Y2AgPdGa4 (Amm2, No. 38) was studied in ML-DFT-r2SCAN, where its elastic constant C12 equals 83 GPa.
Within ML-DFT-r2SCAN, neodymium disilicate (Nd2Si2O7) (Fd-3m, No. 227) is found to have an elastic constant C12 of 151 GPa.
Within ML-DFT-r2SCAN, Zn2InPd (P1) is found to have an elastic constant C12 of 75 GPa.
Within ML-DFT-r2SCAN, NaCu2AsS4 (P-1) is found to have an elastic constant C12 of 32 GPa.
Within ML-DFT-r2SCAN, Zr4C2SePo (P-6m2, No. 187) is found to have an elastic constant C12 of 78 GPa.
Within ML-r²SCAN+U+rVV10, MnMoBaO6 (P21212, No. 18) is found to have an elastic constant C12 of 86 GPa.
Within ML-DFT-r2SCAN, TaNbSiGe (P21/m, No. 11) is found to have an elastic constant C12 of 122 GPa.
Within ML-r²SCAN+rVV10, Si8H8BF2LiN2O4 (P21/m, No. 11) is found to have an elastic constant C12 of 15 GPa.
SnGe(SO4)2 (R-3m, No. 166) was studied in ML-DFT-r2SCAN, where its elastic constant C12 equals 61 GPa.
TiSnO3 (R-3, No. 148) was studied in ML-r²SCAN+rVV10, where its elastic constant C12 equals 56 GPa.
Within ML-r²SCAN+rVV10, Tl2Ge6TeSe9 (I-4m2, No. 119) is found to have an elastic constant C12 of 15 GPa.
Within ML-r²SCAN+U+rVV10, Fe(Ni2)Cl2 (P-1, No. 2) is found to have an elastic constant C12 of 28 GPa.